Neither calculated nor measured, every value below is a machine-learned model's estimate of what the named method would find. Some random noise has been added.

Entry for interstitial hydrogen at the interface of Nb3Pt on Si (100) (remark: an idealized interface): ML-predicted r²SCAN interface segregation energy (lowest-energy interface site minus semiconductor bulk site) = about -1.9 eV.
Method: ML-predicted r²SCAN; property: dopant segregation energy; structure: the NiSb/SiGe (100) interface with an extra copper atom between lattice sites (remark: an idealized interface); value: -1.5 eV.
The table lists the ML-predicted r²SCAN interface segregation energy (referenced to the dopant inside the semiconductor, negative if the best interface site attracts it) for the boron-on-Si substitution at the Si (100) face beneath a layer of BaGe (remark: an idealized interface) as about -0.55 eV.
Q: What is the ML-predicted r²SCAN solute segregation energy (energy with the dopant at its preferred interface site less that with it in the semiconductor) for gallium on the Si sublattice located at the Si (111)/NbPt2 boundary (remark: an idealized interface)? A: -0.8 eV.
With the ML-predicted r²SCAN functional, the energy of segregation (dopant at the optimal interface site minus dopant in the semiconductor) for the palladium interstitial at an interface site in the CrGe/Si (111) stack (remark: an idealized interface) works out to -1.14 eV.
Our ML-predicted r²SCAN estimate of the interfacial segregation energy (energy at the preferred interface site, taking the semiconductor interior as zero) for an extra hafnium atom between lattice sites at the Si (100) face beneath a layer of Al (remark: an idealized interface) is -3.0 eV.
The segregation energy per atom (most stable interface position minus a position inside the semiconductor) obtained with ML-predicted r²SCAN for chromium at an interstitial site at the interface that SiGe (100) forms with Pb (remark: an idealized interface) is -1.1 eV.
ML-predicted r²SCAN segregation energy per dopant atom for Pb on Si (111) with a single gallium atom replacing Si at the interface (remark: an idealized interface): about -1.1 eV.
[ML-predicted r²SCAN] The interface segregation energy for one sodium atom in an interstitial position in the interfacial region of Ti2Pd3 (relaxed from COD 1522188)/SiGe (100) (remark: an idealized interface) is -1.1 eV.
